Within an ML model of a learned potential, amorphous SiO2–Ta2O5–Y2O3 (83.7 mol% SiO2, 11.6 mol% Ta2O5, 4.7 mol% Y2O3) is found to have a density of 3.4 g/cm³. Within an ML model of a learned potential, amorphous Ge20As23Ga11Se13S33 is found to have a density of 3.9 g/cm³. Within an ML model of a learned potential, amorphous SiO2–MgO–TiO2 (88 mol% SiO2, 7 mol% MgO, 5 mol% TiO2) is found to have a density of 2.2 g/cm³. amorphous Si0.91Sr0.09ON0.61 was studied in an ML model of a learned potential, where its density equals 2.8 g/cm³. Within an ML model of a learned potential, amorphous Si0.51La0.49O0.9N0.57 is found to have a density of 4.9 g/cm³. amorphous Ga3Ge15Si12As26S44 (at.%) was studied in an ML model of a learned potential, where its density equals 3.0 g/cm³. amorphous Ge21Sb5Te4Se49S21 (at.%) was studied in an ML model of a learned potential, where its density equals 3.8 g/cm³. Within an ML model of a learned potential, amorphous SiO2–Al2O3–Ta2O5 (80.2 mol% SiO2, 16.8 mol% Al2O3, 3 mol% Ta2O5) is found to have a density of 2.6 g/cm³.